README: all listed values are machine-learned estimates of what the stated method would give and should not be cited as calculations or measurements. Some random noise has been added.

For the pairwise binding energy for an interstitial Ag atom in the first coordination shell of substitutional Cd on the Sc site in bixbyite Sc2O3 (remark: all defects neutral), the ML-estimated HSE06 value is 5.2 eV.
Checked the ML-estimated r2SCAN relaxed separation work for a film of Au(001) on ZnF2(110) (rutile structure) with 6.8 atoms/nm² of Cl at the interface (remark: not checked against measurements) and got 0.0 J/m2.
Here the relaxed interfacial work of separation for the Os(0001)/C-ended WC(0001) (tungsten carbide structure) stack with B at a dose of 1.1e15 cm^-2 between the layers (remark: not checked against measurements) is given by ML-estimated r2SCAN as about 2.6 J/m2.
The ML-estimated r2SCAN+rVV10 number for the work of separation of the Al3Sc(111)/NbB(010) (CrB structure) interface after the addition of an amount of O equivalent to 1/4 ML (remark: this method has passed no lab check, and failed one on pairs that react) is 3.1 J/m2.
